| compound | space group | system | functional | remark | result |
|---|---|---|---|---|---|
| AgNi2(Mo2O7)2 | P21/c | - | ML-HSE06 hybrid DFT | - | estimated band gap 1.49 eV |
| BaZnPF | P4/nmm | fluorine vacancy, in the growth limit that most favours this defect | ML-r2SCAN with HSE06 band edges | further charges may be stable | ΔHf (EF = E_VBM + Eg/2) 0.05 eV |
| β-AlIn₀.₂₅Ga₀.₇₅O₃/β-AlIn₀.₅Ga₀.₅O₃ heterojunction on β-Al₀.₅Ga₁.₅O₃(2̄01) | - | - | an ML model of a dielectric-dependent hybrid + spin-orbit coupling | this method failed a lab check | valence band step from β-AlIn₀.₅Ga₀.₅O₃ to β-AlIn₀.₂₅Ga₀.₇₅O₃ -0.31 eV |
| nickel containing dissolved vanadium at 550 kelvin | - | - | ML-r2SCAN meta-GGA | - | intergranular segregation free energy -0.19 eV |
| hexagonal PtSb(101̄1)/tetragonal PbTiO₃(100) | - | - | ML-r2SCAN+rVV10 with HSE06 band edges | this method failed a lab check | n-SBH 0.98 eV |
| P63/m Si3N4(10-10) on Ia-3 Sc2O3(100) | - | - | ML-r2SCAN+rVV10 | this method failed a lab check | work of separation per unit area 2.48 J/m² |
| In0.125Al0.5Ga0.375As0.25Sb0.75/In0.1875Al0.8125Sb on InP(001) | - | - | ML-HSE06 + spin-orbit coupling | this method failed a lab check | valence band step from In₀.₁₈₇₅Al₀.₈₁₂₅Sb to In₀.₁₂₅Al₀.₅Ga₀.₃₇₅As₀.₂₅Sb₀.₇₅ -0.08 eV |
| Nd₃BeCrS₇ | P6₃ | iron dopant on a beryllium site, in the growth limit that most favours this defect | ML-r2SCAN with HSE06 band edges | further charges may be stable | ΔHf (EF = E_VBM + Eg/2) 0.05 eV |